A fitted model's guesses for materials that may not exist:

ML-r²SCAN run on OsMn₃TiBa (R3̄) finished: reflectance (633 nm) = 51.7 %
ML-r2SCAN+rVV10 run on B₁₄H₁₈F₆N₂O₂ (P1̄) finished: elastic constant (C66) = 6.4 GPa
ML-r²SCAN run on Al₄Au₃CuY₂ (P4̄m2) finished: lowest plasma frequency = 4.60 eV
ML-r²SCAN run on FeVRh (Cmcm) finished: resistivity times mean free path = 10.7 ×10⁻¹⁶ Ω m²
ML-r²SCAN run on Ir₃InZn₂Ca₆Ba₂ (Immm) finished: spin polarisation at Fermi level = 0 %
ML-r²SCAN run on NdHf₃Sc₂Si₂IrPt (P1̄) finished: universal anisotropy index = 0.64
ML-r²SCAN run on AgNb₂ (Fmmm) finished: elastic constant (C33) = 228 GPa
ML-r²SCAN run on Fe₄₅Al₂₅Ti₂₃Ta₇ glass (remark: a learned potential made the glass) finished: mean bond length = 2.726 Å